# Approximate values from a learned model

Compound & Symmetry & Theory & Result \\
\hline
Sr3Y3NiRh3O15 & P-3m1 & ML-r2SCAN+U & average speed of sound 3.90 km s⁻¹ \\
At4Li9O4Tl3 & P6_3 & ML-DFT (r2SCAN) & maximum thin-film energy harvesting figure of merit 0.25 GPa \\